formula	space group	case	method	remark	result
Cu3Au(111) on Bi2O3(−101)	-	-	ML-r²SCAN+rVV10 with HSE06 band edges	-	E_c − E_F at the interface 1.6 eV
GaF5	Pbcm	-	ML-r²SCAN+U+rVV10	-	effective mass of holes 9 m_0
amorphous 45.2Al2O3-35.6MgO-16.3CaO-3B2O3 (mol%)	-	-	ML-r²SCAN with HSE06's shift	a learned potential made the glass; this method failed a lab check	predicted Tauc bandgap E_g 5.3 eV
amorphous 72WO3-22SiO2-6ZnO (mol%)	-	-	ML-r²SCAN with HSE06's shift	a learned potential made the glass; this method failed a lab check	predicted Tauc bandgap E_g 4.1 eV
Y7Ga3(10-2)	C2/m	-	ML-r2SCAN meta-GGA	-	work function φ 3.2 eV
MgIn6Te7	R-3	-	ML-r2SCAN meta-GGA	-	elastic shear modulus 20 GPa
trigonal CaCd2P2(10-11) on top of zinc-blende ZnTe(110)	-	-	ML-r²SCAN+rVV10 with HSE06 band edges	-	valence band lineup (CaCd2P2 measured from ZnTe) 0.3 eV
cubic NaBr(100) on top of M-LiTa3O8(11-1)	-	-	ML-r²SCAN+rVV10 with HSE06 band edges	-	valence band lineup (NaBr measured from LiTa3O8) 1.2 eV
Ba2AgScTe4	I-42m	-	ML-r²SCAN+rVV10	-	predicted energy gap 1.6 eV
tetragonal TiAl(101) on an orthorhombic Sc2Te3(001) substrate	-	-	ML-r²SCAN+rVV10 with HSE06 band edges	this method failed a lab check	E_c − E_F at the interface 0.1 eV
ZnWO3F2	Cmcm	Sb_Zn	ML-HSE06 hybrid DFT	further charges may be stable	(+/0) thermodynamic transition level above the valence band edge 4.4 eV
InAs/In0.125Al0.875As0.125Sb0.875 on InAs0.625Sb0.375(001)	-	-	ML-HSE06 with spin–orbit coupling	this method failed a lab check	conduction band lineup (In0.125Al0.875As0.125Sb0.875 measured from InAs) 1.4 eV
Li(110) on VSi2(11−21)	-	-	ML-r²SCAN+rVV10	this method failed a lab check	work of separation 1.9 J m-2
largely disordered W3La–amorphous ZrO2 interface, with 2 O/nm² at the interface	-	-	ML-r2SCAN meta-GGA	a learned potential made the glass	work per unit area to separate the interface without relaxation 3.8 J m-2
Cu5Ga2Al(110)	I4/mmm	-	an ML model of the study of adsorption in HSE06 (starting from r²SCAN's structures)	-	hybrid-DFT (HSE06) adsorption energy for *H -0.1 eV
Sr2Pd4GeAs3	P-4m2	-	ML-r2SCAN meta-GGA	-	plasma frequency ω_p 4.3 eV
Cs3Rb3Os2N6	P222_1	-	ML-r²SCAN+rVV10	-	elastic shear modulus 11 GPa
InAs/GaAs on GaAs(001)	-	-	ML-HSE06 with spin–orbit coupling	this method failed a lab check	conduction band lineup (GaAs measured from InAs) 0.6 eV
Ta2CrIn6BiO17	P1	-	ML-r2SCAN meta-GGA	without LO-TO splitting	highest-frequency Γ mode without LO–TO splitting 769 cm⁻¹
HoPdBi	F-43m	interstitial H	ML-HSE06 hybrid DFT	further charges may be stable; 4f levels left out	(0/-) thermodynamic transition level above the valence band edge 0.0 eV
fcc Co(111)/rhombohedral LaAlO3(11-20)	-	-	ML-r²SCAN+rVV10	this method failed a lab check	work of separation 1.4 J m-2
FeSb (iron monoantimonide)	P6_3/mmc	(10-12) slab	ML-r²SCAN+rVV10	-	work function φ 4.6 eV
MgZn2(AsO4)2	P-1	(11-1) surface	ML-r2SCAN meta-GGA	-	surface formation energy 0.6 J m-2
spinel Co3O4(100) on top of hexagonal MoTe2(0001)	-	-	ML-r²SCAN+rVV10 with HSE06 band edges	-	valence band lineup (Co3O4 measured from MoTe2) -1.6 eV